Surrogate-model predictions

1. zinc blende SiC, vacancy–manganese complex ($\mathrm{Va_{C}}$–$\mathrm{Mn_{i}}$): ML-predicted HSE06 hybrid DFT (remark: shallow levels aren't counted) ε(+3/+2) − E$_v$ 0.42 eV
2. sapphire (Al$_2$O$_3$), iron–sodium complex ($\mathrm{Fe_{Al}}$–$\mathrm{Na_{Al}}$): ML-estimated HSE06 hybrid DFT (remark: shallow levels aren't counted) ε(+3/+2) − E$_v$ 0.03 eV
3. alpha-quartz SiO2 (P3221), I on O's site next to P on Si's site: ML-predicted HSE06 hybrid DFT binding energy E$_b$ ($\mathrm{I_{O}}^{0}$ + $\mathrm{P_{Si}}^{-1}$ -> ($\mathrm{I_{O}}$–$\mathrm{P_{Si}}$)$^{-1}$, energy released on pairing) 1.66 eV
4. HfO2 (Pca21), P migration by the vacancy mechanism, polar orthorhombic, on O's site, paired with a vacancy of O, charge +1: ML-predicted r2SCAN meta-GGA migration barrier 1.75 eV